Surrogate-model predictions

- tetragonal zirconia in P42/nmc, No. 137, silver diffusing interstitially, neutral: estimated r2SCAN migration barrier 1.33 eV
- hafnon (hafnium silicate), nearest-neighbor Al_Hf–Mo_Hf pair: estimated HSE06 E_bind (Al_Hf⁻¹ + Mo_Hf⁻² → (Al_Hf–Mo_Hf)⁻³, energy released on pairing) -0.42 eV
- beta-Ga2O3 in C2/m, As on O's site next to Ta on Ga's site: ML-HSE06 (remark: shallow levels aren't counted) transition level ε(+5/+3) measured from the VBM 1.19 eV
- wurtzite AlN in P63mc, interstitial Li next to interstitial N: ML-estimated HSE06 (remark: shallow levels aren't counted) transition level ε(+2/+1) measured from the VBM 1.23 eV
- monoclinic HfO2 in P21/c, Li on Hf's site next to Nb on Hf's site: ML-HSE06 E_bind (Fermi level at the host's own trapped hole's level, energy released on pairing) -0.34 eV
- wurtzite gallium nitride in P63mc, No. 186, nearest-neighbor Cd_Ga–K_i pair: surrogate HSE06 (remark: shallow levels aren't counted) transition level ε(+1/0) measured from the VBM 0.05 eV
- alpha-quartz silica in P3221, No. 154, nearest-neighbor C_O–Li_Si pair: ML-predicted HSE06 E_bind (C_O⁰ + Li_Si⁻¹ → (C_O–Li_Si)⁻¹, energy released on pairing) 4.97 eV
- wurtzite beryllium oxide in P63mc, No. 186, chromium diffusing interstitially, neutral: estimated r2SCAN migration barrier 1.06 eV
- rock-salt titanium nitride in Fm-3m, No. 225, vacancy-assisted diffusion of substitutional boron on nitrogen sites: surrogate r2SCAN migration barrier 4.28 eV
- zinc-blende ZnS in F-43m, No. 216, vacancy-assisted diffusion of substitutional yttrium on zinc sites, -1 charge state: ML-predicted r2SCAN migration barrier 1.71 eV
- sinoite (disilicon dinitride oxide), nearest-neighbor In_Si–Nb_Si pair: ML-HSE06 (remark: shallow levels aren't counted) acceptor ionization energy (0/-1) 4.02 eV
- diamond cubic Si in Fd-3m, C on Si's site next to P on Si's site: ML-HSE06 E_bind (C_Si⁰ + P_Si⁺¹ + e⁻ → (C_Si–P_Si)⁰, energy released on pairing) -0.09 eV